Estimates from a network trained on simulations for known or invented materials.

TiRuCoSn (space group F-43m); ML-DFT (r2SCAN); vibrational free energy (100 K): 31.5 meV/atom
Ca6MgIn (space group R-3m); ML-DFT (r2SCAN); permittivity at 633 nm (ε1): -8.2